Predictions of a model fitted to DFT

an ML model of a dielectric-dependent hybrid + SOC run on KTaO3/Ba0.5Pb0.5TiO3 on KNbO3(001) (remark: this method failed a lab check) finished: conduction-band edge of the second layer above that of the first layer = -0.24 eV
an ML model of a dielectric-dependent hybrid + SOC run on CaZrO3/Ba0.5Sr0.5Zr0.25Sn0.75O3 on SrTiO3(001) (remark: this method failed a lab check) finished: conduction-band edge of the second layer above that of the first layer = -1.05 eV
an ML model of a dielectric-dependent hybrid + SOC run on PbTiO3/BaSnO3 on NaTa0.25Nb0.75O3(001) (remark: this method failed a lab check) finished: conduction-band edge of the second layer above that of the first layer = -0.35 eV
an ML model of a dielectric-dependent hybrid + SOC run on Ca0.5Pb0.5Zr0.5Hf0.5O3/KNbO3 on PrScO3(001) (remark: this method failed a lab check) finished: conduction-band edge of the second layer above that of the first layer = -2.49 eV
an ML model of a dielectric-dependent hybrid + SOC run on β-In0.25Ga1.75O3/β-Al1.25Ga0.75O3 on β-Al0.25In0.5Ga1.25O3(001) (remark: this method failed a lab check) finished: conduction-band edge of the second layer above that of the first layer = 1.10 eV
an ML model of a dielectric-dependent hybrid + SOC run on CaSnO3/SrGe0.25Ti0.75O3 on Sr0.5Pb0.5Hf0.75Ti0.25O3(001) (remark: this method failed a lab check) finished: conduction-band edge of the second layer above that of the first layer = -0.21 eV
an ML model of a dielectric-dependent hybrid + SOC run on KTa0.5Nb0.5O3/BaTiO3 on SrTiO3(001) (remark: this method failed a lab check) finished: conduction-band edge of the second layer above that of the first layer = 0.29 eV
an ML model of a dielectric-dependent hybrid + SOC run on LuAlO3/LaGaO3 on BaSn0.5Ge0.5O3(001) (remark: this method failed a lab check) finished: conduction-band edge of the second layer above that of the first layer = -1.11 eV